Machine-learning estimates, not calculations

crystal	theory	work per unit area to separate the interface into two free surfaces [J/m²]
LaGa₂(10-12) grown on Os(0001)	ML-estimated r²SCAN+rVV10	3.25
Cmcm CsCuO(110) on Fm-3m Tl2PtCl6(111)	ML-estimated r²SCAN+rVV10	0.46
I4/mmm NbGa3(001) on Fm-3m TbTe(100)	ML-estimated r²SCAN+rVV10	1.58
NiGe(001) grown on YSi(111)	ML-estimated r²SCAN+rVV10	2.21